Au host with Be solute at T = 500 K; ML-r2SCAN meta-GGA; ΔG_seg (bulk → GB): -0.52 eV
Al host with N solute at T = 550 K; ML-r2SCAN meta-GGA; ΔG_seg (bulk → GB): -0.36 eV
Cl in hcp Co at 650 K; ML-r2SCAN meta-GGA; ΔG_seg (bulk → GB): -1.11 eV
Ga in Cu at 850 K; ML-r2SCAN meta-GGA; ΔG_seg (bulk → GB): -0.22 eV
Mn in Cu at 800 K; ML-r2SCAN meta-GGA; ΔG_seg (bulk → GB): -0.23 eV
Sn in Cu at 400 K; ML-r2SCAN meta-GGA; ΔG_seg (bulk → GB): -0.63 eV
Cu host with I solute at T = 750 K; ML-r2SCAN meta-GGA; ΔG_seg (bulk → GB): -1.27 eV
Mg in Cu at 850 K; ML-r2SCAN meta-GGA; ΔG_seg (bulk → GB): -0.44 eV
Mo host with P solute at T = 650 K; ML-r2SCAN meta-GGA; ΔG_seg (bulk → GB): -1.80 eV
Co host with Fe solute at T = 800 K; ML-r2SCAN meta-GGA; ΔG_seg (bulk → GB): -0.15 eV
Bi in Rh at 650 K; ML-r2SCAN meta-GGA; ΔG_seg (bulk → GB): -0.93 eV
Ag host with Cr solute at T = 400 K; ML-r2SCAN meta-GGA; ΔG_seg (bulk → GB): -0.04 eV
Co host with Hf solute at T = 500 K; ML-r2SCAN meta-GGA; ΔG_seg (bulk → GB): -0.78 eV
Cu host with As solute at T = 650 K; ML-r2SCAN meta-GGA; ΔG_seg (bulk → GB): -0.60 eV
Ni host with B solute at T = 400 K; ML-r2SCAN meta-GGA; ΔG_seg (bulk → GB): -1.62 eV
Ir host with Sc solute at T = 650 K; ML-r2SCAN meta-GGA; ΔG_seg (bulk → GB): -0.60 eV
Ag host with Fe solute at T = 400 K; ML-r2SCAN meta-GGA; ΔG_seg (bulk → GB): -0.09 eV
Zr in Ru at 600 K; ML-r2SCAN meta-GGA; ΔG_seg (bulk → GB): -0.64 eV
Pb in Ru at 600 K; ML-r2SCAN meta-GGA; ΔG_seg (bulk → GB): -1.01 eV
Pd host with Ru solute at T = 700 K; ML-r2SCAN meta-GGA; ΔG_seg (bulk → GB): -0.16 eV
Ni host with As solute at T = 450 K; ML-r2SCAN meta-GGA; ΔG_seg (bulk → GB): -0.66 eV
Au host with Ba solute at T = 650 K; ML-r2SCAN meta-GGA; ΔG_seg (bulk → GB): -1.62 eV
H in Al at 400 K; ML-r2SCAN meta-GGA; ΔG_seg (bulk → GB): -0.23 eV
Bi solute in hcp Co at 700 K; ML-r2SCAN meta-GGA; ΔG_seg (bulk → GB): -0.95 eV